Estimates for ideal, clean interfaces

* film of PtIn₂ (111) [Fm3̄m] on Pd₄Se (001) [P4̄2₁c]: ML-r2SCAN+rVV10 separation work 3.1 J m⁻²
* film of RbIO₃ (112̄0) [R3m] on GaN (110) [F4̄3m]: ML-r2SCAN+rVV10 separation work 1 J m⁻²
* film of Al (111) [Fm3̄m] on Pt₂Si (100) [I4/mmm]: ML-r2SCAN+rVV10 separation work 3 J m⁻²
* film of FeNi (100) [P4/mmm] on LaCrO₃ (100) [Pnma]: ML-r2SCAN+rVV10 (remark: this method failed a lab check: work of separation) separation work 1.4 J m⁻²
* film of TiSi (210) [Pnma] on Sr₂Ge (100) [Pnma]: ML-r2SCAN+rVV10 (remark: this method failed a lab check: work of separation) separation work 1.1 J m⁻²
* film of Ru (101̄0) [P6₃/mmc] on Fe₂B (001) [I4/mcm]: ML-r2SCAN+rVV10 separation work 5.1 J m⁻²
* film of Ca₃SnO (110) [Pm3̄m] on ZnSiN₂ (010) [Pna2₁]: ML-r2SCAN+rVV10 separation work 1.3 J m⁻²
* film of FeAl₆ (100) [Cmcm] on CoSi (100) [P2₁3]: ML-r2SCAN+rVV10 separation work 2.7 J m⁻²
* Pm-3m TbHg(100) on Fm-3m Rh(111): ML-r2SCAN+rVV10 separation work 4.2 J m⁻²
* Pnma SrCaSi(100) on P63mc AlN(10-10): ML-r2SCAN+rVV10 separation work 1.6 J m⁻²
* film of ZrTe (101̄0) [P6̄m2] on HoS (100) [Fm3̄m]: ML-r2SCAN+rVV10 separation work 1 J m⁻²
* Ima2 Sr2In2O5(100) on P4/nmm BaHfN2(001): ML-r2SCAN+rVV10 separation work 1.9 J m⁻²